Compound, Space group, Method, Mean electron mass [electron masses]
Ni2InAlO5, #8, ML-r2SCAN+U, 0.35